| Compound | Symmetry | Case | Method | Remark | Result |
|---|---|---|---|---|---|
| film of cubic TbMg(110) on trigonal La2O3(0001) | - | - | ML-r²SCAN+rVV10 with HSE06 band edges | this method failed a lab check; 4f levels left out | electron barrier 0.99 eV |
| rhombohedral Cs8AuSi3In8 | R-3c | - | ML-r²SCAN+rVV10 | - | formation energy -0.24 eV/atom |
| monoclinic Sc2Si2O7(110) grown on orthorhombic Rb2PtS2(011) | - | - | ML-r²SCAN+rVV10 | this method failed a lab check | work of separation 0.53 J/m² |
| amorphous Ni60Ge18W22 | - | - | ML-r²SCAN | a learned potential made the glass | density 11.86 g/cm³ |
| a-Si0.59La0.29Ti0.12O0.928N0.618 | - | - | ML-r²SCAN | a learned potential made the glass | formation energy -2.41 eV/atom |
| tetragonal SrCaAsF | P4/nmm | (101) surface | ML-r²SCAN | - | surface energy 0.66 J/m2 |
| orthorhombic Ag2SnTeS2 | Cmc2_1 | - | ML-r²SCAN | - | electronic permittivity by r2SCAN 9.2 |
| β-Al0.5In0.25Ga1.25O3/β-Al0.75Ga1.25O3 on β-Al0.5Ga1.5O3(001) | - | - | an ML model of a dielectric-dependent hybrid with spin–orbit coupling | this method failed a lab check | electron barrier from the first layer into the second 0.49 eV |